These calculated values have been blurred a little, so none is exact

Compound; Case; Method; Result
polar orthorhombic HfO2; Ti_Hf substitutional defect immediately neighbouring one Mg atom in place of a host Hf atom; approximate HSE06; charge-conserving binding energy for Mg_Hf(-2) + Ti_Hf(-1) → Mg_Hf–Ti_Hf(-3) -0.07 eV
α-Al2O3; Ca replacing an Al atom paired with substitutional F on the O sublattice; approximate HSE06; (0/-2) level measured from the valence band maximum 8.14 eV
4H-SiC; interstitial C beside a Ge_Si substitution; approximate HSE06; transition level above valence band (+2/+1) 0.87 eV
bixbyite In2O3; complex of F substituting for O and Mo on the In sublattice at nearest-neighbour separation; approximate HSE06; complex binding energy with E_F at mid-gap -0.87 eV